We used a machine-learned model to estimate what the named method would give for every value below; these are not calculations or measurements. Some random noise has been added.

Property: defect-defect binding energy; system: an interstitial B atom in the first coordination shell of Co occupying one Ge site in SiGe, ordered as zinc blende (the real alloy is random) (remark: all defects neutral); ML-HSE06 value: about 3.3 eV.
For one C atom in an interstitial position and an interstitial Cl atom side by side in Si (Fd-3m), we find the ML-HSE06 defect binding energy (pair and separate parts all uncharged, positive means bound) to be 1.3 eV.
What does ML-HSE06 give for the neutral-state binding energy of the nearest-neighbour configuration of the Sb_O substitutional defect and Al substituting for Ti in anatase TiO2? 1.4 eV.
What does ML-r2SCAN give for the relaxed work of separation of the Co(0001)/quartz-type SiO2(0001) interface with 8.1 atoms/nm² of Cl (remark: not checked against measurements)? 0.0 J/m².
